Estimated by a model fitted to DFT

formula	space group	system	theory	remark	result
monoclinic hafnium(IV) oxide	-	Te$_\text{i}$ migration, neutral	ML-r²SCAN	-	migration barrier 1.94 eV
beta-Ga2O3	C2/m	Ca on Ga's site next to Mn on Ga's site	ML-HSE06	shallow levels aren't counted	charge-state transition level (0/-1) referenced to the VBM 2.14 eV
alpha-Al2O3	R-3c	Be on Al's site next to interstitial Cl	surrogate HSE06	-	complex binding energy (neutral defects, positive = bound) 3.59 eV
wurtzite aluminium nitride	P6$_{3}$mc	Sc$_\text{Al}$-Zr$_\text{Al}$ complex	estimated HSE06	shallow levels aren't counted	charge-state transition level (+1/0) under the CBM 1.34 eV
3C-carborundum	-	Si-vacancy-assisted migration of Si-site Ta, neutral	estimated HSE06	-	migration barrier 5.18 eV
α-quartz silicon(IV) oxide	P3$_{2}$21	As$_\text{O}$-Be$_\text{Si}$ complex	ML-HSE06	-	complex binding energy ((As$_\text{O}$-Be$_\text{Si}$)[-1] from As$_\text{O}$[0] + Be$_\text{Si}$[-1], positive = bound) 3.6 eV
monoclinic zirconium(IV) oxide	-	W$_\text{i}$ migration, neutral	estimated HSE06	-	migration barrier 2.79 eV
wurtzite gallium mononitride	P6$_{3}$mc	Br$_\text{N}$-Li$_\text{i}$ complex	ML-estimated HSE06	-	complex binding energy ((Br$_\text{N}$-Li$_\text{i}$)[+1] from Br$_\text{N}$[0] + Li$_\text{i}$[+1], positive = bound) 0.23 eV